Learned estimates of DFT results for possibly hypothetical materials (not simulated directly).

Calculations on amorphous Y0.9Al0.1O1.29N0.14 on GaN with ML-r²SCAN with hybrid band edges (remark: a learned potential made the glass; this method failed a lab check) yield a conduction band offset ΔEc (positive if lower in GaN) of 1.38 eV.
With ML-r²SCAN with hybrid band edges, we obtain for amorphous Al0.5Ti0.5O1.5N0.17/4H-SiC (remark: a learned potential made the glass; this method failed a lab check) a conduction band offset ΔEc (positive if lower in 4H-SiC) of -0.22 eV.
With ML-r²SCAN with hybrid band edges, we obtain for amorphous Al0.9Tb0.1O1.5/4H-SiC (remark: a learned potential made the glass; this method failed a lab check; 4f levels left out) a conduction band offset ΔEc (positive if lower in 4H-SiC) of 0.95 eV.
Calculations on amorphous In0.6La0.4O1.5/gallium nitride with ML-r²SCAN with hybrid band edges (remark: a learned potential made the glass; this method failed a lab check) yield a conduction band offset ΔEc (positive if lower in GaN) of -0.53 eV.
Calculations on amorphous BGaO3/gallium nitride with ML-r²SCAN with hybrid band edges (remark: a learned potential made the glass; this method failed a lab check) yield a conduction band offset ΔEc (positive if lower in GaN) of 2.07 eV.
Calculations on amorphous Ta0.7Mg0.3O2.05/gallium nitride with ML-r²SCAN with hybrid band edges (remark: a learned potential made the glass; this method failed a lab check) yield a conduction band offset ΔEc (positive if lower in GaN) of 1.57 eV.
With ML-r²SCAN with hybrid band edges, we obtain for amorphous NdScO3 on 4H-SiC (remark: a learned potential made the glass; this method failed a lab check; 4f levels left out) a conduction band offset ΔEc (positive if lower in 4H-SiC) of 0.19 eV.
With ML-r²SCAN with hybrid band edges, we obtain for amorphous N2O5 on GaP (remark: a learned potential made the glass; this method failed a lab check) a conduction band offset ΔEc (positive if lower in GaP) of 1.82 eV.
With ML-r²SCAN with hybrid band edges, we obtain for amorphous Zn0.9Ti0.1O1.1 on 4H-SiC (remark: a learned potential made the glass; this method failed a lab check) a conduction band offset ΔEc (positive if lower in 4H-SiC) of -1.60 eV.
With ML-r²SCAN with hybrid band edges, we obtain for amorphous Nb0.9Hf0.1O2.1N0.23 on 4H-SiC (remark: a learned potential made the glass; this method failed a lab check) a conduction band offset ΔEc (positive if lower in 4H-SiC) of -0.38 eV.
Calculations on amorphous yttrium sulfide/1L-WSe2 with ML-r²SCAN with hybrid band edges (remark: a learned potential made the glass; this method failed a lab check) yield a conduction band offset ΔEc (positive if lower in WSe2) of 1.37 eV.
Calculations on amorphous Hf0.6In0.4O1.8/Ge7Sn with ML-r²SCAN with hybrid band edges (remark: a learned potential made the glass; this method failed a lab check) yield a conduction band offset ΔEc (positive if lower in Ge7Sn) of 1.64 eV.
With ML-r²SCAN with hybrid band edges, we obtain for amorphous Ti0.6Er0.4O1.8/1L-WSe2 (remark: a learned potential made the glass; this method failed a lab check; 4f levels left out) a conduction band offset ΔEc (positive if lower in WSe2) of 0.72 eV.
Calculations on amorphous In0.6Si0.4O1.7/SiGe with ML-r²SCAN with hybrid band edges (remark: a learned potential made the glass; this method failed a lab check) yield a conduction band offset ΔEc (positive if lower in SiGe) of -0.08 eV.
With ML-r²SCAN with hybrid band edges, we obtain for amorphous Be0.7Zr0.3O1.3/silicon (remark: a learned potential made the glass; this method failed a lab check) a conduction band offset ΔEc (positive if lower in Si) of 1.81 eV.
Calculations on amorphous Hf0.6Ta0.4O2.2 on monolayer MoSe2 with ML-r²SCAN with hybrid band edges (remark: a learned potential made the glass; this method failed a lab check) yield a conduction band offset ΔEc (positive if lower in MoSe2) of 1.27 eV.
With ML-r²SCAN with hybrid band edges, we obtain for amorphous Mg0.6Be0.4O/1L-WS2 (remark: a learned potential made the glass; this method failed a lab check) a conduction band offset ΔEc (positive if lower in WS2) of 3.13 eV.
Calculations on amorphous Ga0.8B0.2O0.6N0.6/germanium with ML-r²SCAN with hybrid band edges (remark: a learned potential made the glass; this method failed a lab check) yield a conduction band offset ΔEc (positive if lower in Ge) of 0.83 eV.
Calculations on amorphous Nd0.6Hf0.4O1.7 on Si with ML-r²SCAN with hybrid band edges (remark: a learned potential made the glass; this method failed a lab check; 4f levels left out) yield a conduction band offset ΔEc (positive if lower in Si) of 1.74 eV.
Calculations on amorphous Al0.9Zn0.1O1.45 on Si with ML-r²SCAN with hybrid band edges (remark: a learned potential made the glass; this method failed a lab check) yield a conduction band offset ΔEc (positive if lower in Si) of 1.27 eV.
Calculations on amorphous Ta0.8Nb0.2O2.5 on InGaAs2 with ML-r²SCAN with hybrid band edges (remark: a learned potential made the glass; this method failed a lab check) yield a conduction band offset ΔEc (positive if lower in InGaAs2) of 1.80 eV.
Calculations on amorphous Ge0.7Zr0.3O2 on InSb with ML-r²SCAN with hybrid band edges (remark: a learned potential made the glass; this method failed a lab check) yield a conduction band offset ΔEc (positive if lower in InSb) of 2.47 eV.
Calculations on amorphous Ge0.9Ga0.1O1.95/gallium nitride with ML-r²SCAN with hybrid band edges (remark: a learned potential made the glass; this method failed a lab check) yield a conduction band offset ΔEc (positive if lower in GaN) of 0.90 eV.
Calculations on amorphous Gd0.5Si0.5O1.07N0.46/gallium nitride with ML-r²SCAN with hybrid band edges (remark: a learned potential made the glass; this method failed a lab check) yield a conduction band offset ΔEc (positive if lower in GaN) of 2.18 eV.